Surrogate-model predictions

[ML-estimated HSE06] corundum (Al2O3), Li substitutional on Al next to a Nb substitutional on Al: pairing energy (energy released on pairing) for Fermi level at the valence band maximum = -0.4 eV
[ML-HSE06] 4H-SiC, Be interstitial defect next to a N interstitial defect: pairing energy (energy released on pairing) for (Be_i–N_i)′ formed from Be_i^{×} + N_i′ = 1.54 eV
[estimated HSE06] baddeleyite-type HfO2, Al substitutional on Hf next to a Lu substitutional on Hf: pairing energy (energy released on pairing) for (Al_Hf–Lu_Hf)′′ formed from Al_Hf′ + Lu_Hf′ = -0.01 eV